Estimates from a network trained on simulations for known or invented materials.

With ML-r²SCAN, we obtain for InBr2F (Immm) a r2SCAN band gap without spin-orbit coupling of 3.12 eV.

Calculations on CrHfO₈Se (P1) with ML-r²SCAN yield a r2SCAN band gap without spin-orbit coupling of 2.62 eV.

Calculations on Zn₃Mn₃Zr₂Se₅S₅ (R3̄m) with ML-r²SCAN yield a r2SCAN band gap without spin-orbit coupling of 0.48 eV.

Calculations on C26H38N6S2 (P-1) with ML-r²SCAN yield a r2SCAN band gap without spin-orbit coupling of 3.41 eV.

Calculations on PdZnGeO₅ (C2/c) with ML-r²SCAN yield a r2SCAN band gap without spin-orbit coupling of 0.63 eV.

With ML-r²SCAN, we obtain for V₆Ta₃Rb₂KO₂₄ (C2/m) a r2SCAN band gap without spin-orbit coupling of 2.78 eV.

Calculations on Ca2Nd3Ta3Mn4O18 (F222) with ML-r²SCAN (remark: 4f levels left out) yield a r2SCAN band gap without spin-orbit coupling of 2.07 eV.

Calculations on LaSnNaS₃ (P2₁/m) with ML-r²SCAN yield a r2SCAN band gap without spin-orbit coupling of 1.62 eV.

Calculations on CrMnYLiO₇ (Cm) with ML-r²SCAN yield a r2SCAN band gap without spin-orbit coupling of 1.05 eV.

Calculations on Si₃H₁₀NBr (P2₁/m) with ML-r²SCAN yield a r2SCAN band gap without spin-orbit coupling of 5.37 eV.

With ML-r²SCAN, we obtain for Ag₄Ti₃Y₆TeO₂₆ (C2/c) a r2SCAN band gap without spin-orbit coupling of 0.90 eV.

Calculations on Tl₁₅Mg₅Ca₆Ba₄F₄₅ (P1) with ML-r²SCAN yield a r2SCAN band gap without spin-orbit coupling of 4.21 eV.

Calculations on RbBS3 (P21/c) with ML-r²SCAN yield a r2SCAN band gap without spin-orbit coupling of 2.70 eV.

With ML-r²SCAN, we obtain for ZrP₂O₇ (Fddd) a r2SCAN band gap without spin-orbit coupling of 5.10 eV.

Calculations on YNa₂KCl₆ (R3) with ML-r²SCAN yield a r2SCAN band gap without spin-orbit coupling of 5.87 eV.

Calculations on K₃BrI₂ (Immm) with ML-r²SCAN yield a r2SCAN band gap without spin-orbit coupling of 4.69 eV.

Calculations on Be₂SrCs₂H₈ (R3̄m) with ML-r²SCAN yield a r2SCAN band gap without spin-orbit coupling of 4.31 eV.

Calculations on CaSm₂O₁₀P₂ (P1̄) with ML-r²SCAN (remark: 4f levels left out) yield a r2SCAN band gap without spin-orbit coupling of 4.58 eV.

With ML-r²SCAN, we obtain for Mg₂SrAs₂ (I4/mmm) a r2SCAN band gap without spin-orbit coupling of 1.23 eV.

Calculations on MoOS (P6₃mc) with ML-r²SCAN yield a r2SCAN band gap without spin-orbit coupling of 1.07 eV.

With ML-r²SCAN, we obtain for MoGdLaO₆ (P312) a r2SCAN band gap without spin-orbit coupling of 2.81 eV.

With ML-r²SCAN, we obtain for Rb2SbCl7 (Fm-3m) a r2SCAN band gap without spin-orbit coupling of 1.36 eV.

Calculations on KHF₂ (I4/mcm) with ML-r²SCAN yield a r2SCAN band gap without spin-orbit coupling of 8.14 eV.

Calculations on Na₂LiCsCl₄ (Pccn) with ML-r²SCAN yield a r2SCAN band gap without spin-orbit coupling of 5.92 eV.